Machine-learning estimates, not calculations

Q: What does surrogate HSE06 give for an extra O atom between lattice sites and F occupying one O site on neighbouring sites in monoclinic ZrO2 (remark: shallow levels aren't counted)?
A: The +1/-1 ionization level above the VBM is 1.95 eV.